Surrogate-model predictions

Formula; Functional; Interface separation energy [J/m^2]
monoclinic CuAl (10-1) covered by hexagonal Re (0001); estimated r²SCAN+rVV10; 3.8
cubic Mo (100) covered by cubic CoSi (100); estimated r²SCAN+rVV10; 4.9